Example 2.3. ordered Cd0.5Hg0.5Te has an ML-estimated elastic stiffness constant C33 of 63 GPa. Example 2.3. CuH4C4BrO5 has an ML-estimated volume per atom of 11.76 Å^3. Example 2.3. Y1.25Yb0.75Ru2O7 has an ML-estimated room-temperature thermal conductivity of 0.0257 W/(cm K). Example 2.3. Al2Ge2O8Pb has an ML-estimated bulk modulus K of 74 GPa.